Ir(111)/SrHfO₃(001)
functional: ML-r2SCAN+rVV10 with HSE06 band edges
electron barrier height: 2.6 eV

Mo(110) on PbO(001) (litharge structure)
functional: ML-r2SCAN+rVV10 with HSE06 band edges
electron barrier height: 0.6 eV

Sb(0001)/YPO₄(100)
functional: ML-r2SCAN+rVV10 with HSE06 band edges
electron barrier height: 3.7 eV

RuAl(110)/Ti-terminated PbTiO₃(100)
functional: ML-r2SCAN+rVV10 with HSE06 band edges
electron barrier height: 0.7 eV

Pt(111) on SnO(001) (litharge structure)
functional: ML-r2SCAN+rVV10 with HSE06 band edges
electron barrier height: -0.1 eV

Os(0001)/AlF₃(11−20)
functional: ML-r2SCAN+rVV10 with HSE06 band edges
electron barrier height: 2.4 eV

Rh(001) on WO3(010) (monoclinic tungsten trioxide structure)
functional: ML-r2SCAN+rVV10 with HSE06 band edges
electron barrier height: 0.0 eV

Rh(001)/Li-terminated LiAlO₂(101)
functional: ML-r2SCAN+rVV10 with HSE06 band edges
electron barrier height: 2.8 eV

CuAu(101) on NaF(001) (rock salt structure)
functional: ML-r2SCAN+rVV10 with HSE06 band edges
electron barrier height: 4.4 eV

Na(110)/PbO(001)
functional: ML-r2SCAN+rVV10 with HSE06 band edges
electron barrier height: 0.1 eV

Nb(110)/BaWO₄(101)
functional: ML-r2SCAN+rVV10 with HSE06 band edges
electron barrier height: 1.3 eV

AgMg(110)/CaMoO₄(001)
functional: ML-r2SCAN+rVV10 with HSE06 band edges
electron barrier height: 0.4 eV